# Output of a DFT surrogate for materials that may not exist (not simulated directly)

Crystal & Symmetry & System & Method & Remark & Result \\
\hline
Pd$_{8}$LaBa$_{7}$ & P6$_{3}$/mmc, #194 & - & ML-r2SCAN meta-GGA & without LO-TO splitting & highest Γ-point phonon frequency 141 1/cm \\
Sn in Cu at 450 K & - & - & ML-r2SCAN meta-GGA & - & grain-boundary segregation free energy ΔG$_{seg}$ -0.63 eV \\
Ru3Ti on amorphous Al2O3 with 4.5 O/nm² between them & - & - & ML-r2SCAN meta-GGA & a learned potential made the glass & unrelaxed work of separation 2.54 J/m^2 \\
NbSb$_{2}$ (001) on a B$_{4}$C (010) substrate & - & - & ML-r²SCAN+rVV10 & this method failed a lab check & work of separation W$_{sep}$ 3.42 J/m^2 \\
Co$_{5}$Mn$_{24}$ & C2, #5 & - & ML-r2SCAN meta-GGA & - & intraband plasma frequency 1.43 eV \\
Nb$_{2}$Ca$_{3}$O$_{8}$(10$\bar{1}$1) surface & R$\bar{3}$m, #166 & from the bulk band edges & ML-HSE06 hybrid DFT & - & ionisation energy 6.08 eV \\
WRh$_{3}$/O-terminated diamond (111) & - & - & ML-r²SCAN with HSE06 band edges & this method failed a lab check & Schottky barrier height for electrons 3.69 eV \\
C$_{13}$H$_{17}$ClO$_{3}$Te & P2$_{1}$, #4 & - & ML-r²SCAN+rVV10 & - & m$_{h}$* 7.7 m0 \\
Pd$_{15}$CsBS$_{2}$ & R$\bar{3}$m, #166 & - & ML-r2SCAN meta-GGA & - & predicted bandgap 0.00 eV \\
Sn dissolved in Cu at 800 K & - & - & ML-r2SCAN meta-GGA & - & grain-boundary segregation free energy ΔG$_{seg}$ -0.60 eV \\
In(101) on SrO(001) (rock salt structure) & - & - & ML-r²SCAN+rVV10 & this method failed a lab check & work of separation W$_{sep}$ 0.72 J/m^2 \\
Pt$_{2}$MgO$_{5}$(001) surface & Cmcm, #63 & from the bulk band edges & ML-HSE06 hybrid DFT & - & ionisation energy 6.72 eV \\
Al$_{5}$BiP$_{4}$ & Pna2$_{1}$ & native Bi interstitial, at the defect's most favorable μ limit & ML-r²SCAN+rVV10 with HSE06 band edges & further charges may be stable & defect formation energy with E$_{F}$ halfway between the VBM and CBM 3.63 eV \\
Cu2ZnGeS4 & I-42m & F on S's site & ML-HSE06 hybrid DFT & further charges may be stable & charge-state transition level (0/-) referenced to the VBM 1.05 eV \\
Al3BN4 & I-42m & (110) surface & ML-r2SCAN meta-GGA & - & ionisation energy 5.73 eV \\
γ-CdO$_{2}$H$_{2}$ & - & - & ML-r2SCAN meta-GGA & - & K$_{0}$ 60 GPa \\